{"formula": "monoclinic Sr2Au2Ga", "sg": "C2/m", "case": "(001)-oriented surface", "xc": "ML-DFT (r2SCAN)", "vacuum work function [eV]": 2.6}
{"formula": "monoclinic LuBi3O6", "sg": "C2/c", "xc": "ML-r²SCAN+U", "rigidity modulus [GPa]": 29}